Predictions of a model fitted to DFT for possibly hypothetical materials (not first-principles results).

| Formula | Space group | System | Method | Frequency below which heat is carried (50%) [cm-1] |
|---|---|---|---|---|
| monoclinic Rb2LiAlCdTe4 | Cm | at a temperature of 300 K | ML-r²SCAN+rVV10 | 25.2 |
| Zn2Fe(VSe4)2 | P-1 | at 300 K | ML-r²SCAN+U | 31.5 |
| rhombohedral Y3IrO6 | R-3 | at a temperature of 300 K | ML-DFT (r2SCAN) | 57.0 |
| orthorhombic Na2Li2P2S6 | Imm2 | at a temperature of 300 K | ML-r²SCAN+rVV10 | 49.3 |
| KBaP2S7 | C2 | at 300 K | ML-DFT (r2SCAN) | 26.8 |
| orthorhombic Cs6Mn2Zn2Cd7Te14 | Pmm2 | at a temperature of 300 K | ML-DFT (r2SCAN) | 20.0 |
| monoclinic Sr2ZnSiS5 | P2_1/c | at a temperature of 300 K | ML-r²SCAN+rVV10 | 35.7 |
| monoclinic AgAuSeS3 | Pm | at a temperature of 300 K | ML-DFT (r2SCAN) | 27.2 |
| CeO2 | P-1 | at 300 K | ML-DFT (r2SCAN) | 62.5 |
| RaMnSbF | P4/nmm | at 300 K | ML-DFT (r2SCAN) | 41.0 |
| monoclinic Rb3AmO4 | P2/c | at a temperature of 300 K | ML-DFT (r2SCAN) | 41.0 |
| monoclinic Nd6BeCu2Sn4S16 | C2 | at a temperature of 300 K | ML-DFT (r2SCAN) | 27.2 |
| monoclinic Ta3In2GaS12 | C2/m | at a temperature of 300 K | ML-DFT (r2SCAN) | 31.2 |
| tetragonal KW2SbO8 | P4/nnc | at a temperature of 300 K | ML-DFT (r2SCAN) | 58.5 |
| Sr6PtNi2O12Br2 | P-3m1 | at 300 K | ML-DFT (r2SCAN) | 53.8 |
| Zn4Cd2Te3O3 | Cmcm | at 300 K | ML-DFT (r2SCAN) | 31.1 |